Estimates from a network trained on simulations for materials that may not exist (not first-principles results)

A (010) slab of orthorhombic Ag₂CdGeS₄ [Pmn2₁, orthorhombic] was studied in ML-DFT-r2SCAN, where its ionization potential equals 5.65 eV. A (001) slab of triclinic Rb₄Y₂O₅ [P1̄, triclinic] was studied in ML-r2SCAN+rVV10, where its ionization potential equals 2.17 eV. Within ML-DFT-r2SCAN, a (312̄) slab of monoclinic NaCa₂Lu₂AsS₄ [C2/m, monoclinic] is found to have an ionization potential of 4.17 eV. Within ML-DFT-r2SCAN, a (100) slab of orthorhombic CaY₂S₄ [Pnma, orthorhombic] is found to have an ionization potential of 5.50 eV. Within ML-r2SCAN+D4, a (113) slab of triclinic CaMo₂S₃ [P1̄, triclinic] is found to have an ionization potential of 4.24 eV. Within ML-DFT-r2SCAN, a (100) slab of cubic Ge₂BrF₃ [P2₁3, cubic] is found to have an ionization potential of 6.84 eV. A (110) slab of tetragonal Tm₂SeO₆ [P4₂/mnm, tetragonal] was studied in ML-DFT-r2SCAN (remark: 4f levels left out), where its ionization potential equals 6.98 eV. A (101) slab of orthorhombic CaC₂O₂N₄·3H₂O [Pnma, orthorhombic] was studied in ML-r2SCAN+rVV10, where its ionization potential equals 6.58 eV. A (001) slab of triclinic CaSi₂O₅ [P1̄, triclinic] was studied in ML-DFT-r2SCAN, where its ionization potential equals 6.68 eV. The (001) surface of EuIBr [Pnma] was studied in ML-r2SCAN+rVV10, where its ionization potential equals 3.65 eV. A (001) slab of monoclinic Cs₂Ag₂SiF₁₂ [C2/m, monoclinic] was studied in ML-DFT-PBEsol, where its ionization potential equals 8.16 eV. Within ML-r2SCAN+U, a (001) slab of monoclinic Zn₃Fe₃(AsO₄)₄ [P2₁/c, monoclinic] is found to have an ionization potential of 5.49 eV. The (110) surface of MgTiS3 [Pm-3m] was studied in ML-DFT-r2SCAN, where its ionization potential equals 6.21 eV. A (001) slab of orthorhombic CsK₂LiGe₃Ni [Pnma, orthorhombic] was studied in ML-DFT-r2SCAN, where its ionization potential equals 1.63 eV. A (011̄) slab of triclinic InMnF₆ [P1̄, triclinic] was studied in ML-DFT-r2SCAN, where its ionization potential equals 7.97 eV. A (101̄) slab of triclinic BaTaNbO₆ [P1̄, triclinic] was studied in ML-DFT-r2SCAN, where its ionization potential equals 6.77 eV. Within ML-DFT-r2SCAN, the (01-12) surface of K3MgBr6 [R-3] is found to have an ionization potential of 6.01 eV. A (311̄) slab of monoclinic Sr₃CdO₄ [C2/m, monoclinic] was studied in ML-DFT-r2SCAN, where its ionization potential equals 3.92 eV. Within ML-DFT-r2SCAN, a (001) slab of monoclinic calcium monoaluminate [P2₁, monoclinic] is found to have an ionization potential of 6.11 eV. Within ML-DFT-r2SCAN, the (110) surface of U2H12C8BrO8 [P2/m] is found to have an ionization potential of 7.14 eV. Within ML-r2SCAN+rVV10, a (221̄) slab of monoclinic Na(H₂S)(SeH) [C2/m, monoclinic] is found to have an ionization potential of 5.64 eV. Within ML-r2SCAN+D4, a (0001) slab of rhombohedral AlGeSe [R3̄m, rhombohedral] is found to have an ionization potential of 4.62 eV. Within ML-DFT-r2SCAN, the (111) surface of Dy2FeN3 [P4/nmm] (remark: 4f levels left out) is found to have an ionization potential of 3.53 eV. A (011̄2) slab of rhombohedral Na₃TlI₄ [R3̄m, rhombohedral] was studied in ML-r2SCAN+rVV10, where its ionization potential equals 5.72 eV.